# Approximate values from a learned model for possibly hypothetical materials

formula	symmetry	method	electronic dielectric constant
Cs2GeCl6	Fm-3m	ML-r2SCAN and r2SCAN+rVV10	2.9